Read every value below as a machine-learned estimate of what the stated method would give, not as a calculation or measurement. Some random noise has been added.

In this work, the relaxed work of separation (cost per unit area of detaching the film, with the impurity on the more favourable face) for the NiAl (110)/K-terminated KMgF₃ (001) (cubic perovskite structure) junction incorporating 8.5e14 atoms/cm² of F (remark: this method failed a lab check: a work of adhesion's change between two substrates) at the estimated r2SCAN+rVV10 level is 0.34 J/m2.
For a film of TiN (001) on LaPO₄ (010) (monazite structure) with 7.0e14 B atoms per square centimetre at the interface (remark: not checked against measurements), the estimated DFT-r2SCAN relaxed separation energy per unit area is 0.5 J/m2.
For the Cu (111)/Ta₃N₅ (011) (pseudobrookite structure) junction incorporating 1.3e15 C atoms per square centimetre (remark: this method failed its lab check), we find the estimated r2SCAN+rVV10 relaxed work of separation (impurity left on the energetically preferred surface) to be 0.9 J/m2.
According to estimated DFT-r2SCAN, the relaxed separation work (lower of the values for leaving the impurity on the film or on the substrate) for Mo (110) on Sr-terminated SrHfO₃ (010) (orthorhombic perovskite structure) with 6.0 B atoms per square nanometre where the two meet (remark: not checked against measurements) equals 1.75 J/m2.
Within the estimated DFT-r2SCAN approximation, the relaxed work of separation for ZrO₂ (100) (polar orthorhombic hafnia structure) covered first with C at 0.13 monolayer coverage and then with Ni (111) (remark: not checked against measurements) takes the value 1.3 J/m2.
Here the work of separation after relaxation for an interface holding O at a coverage of 1/4 ML between Au (001) and IrO₂ (110) (rutile structure) (remark: not checked against measurements) is given by estimated DFT-r2SCAN as 0.87 J/m2.
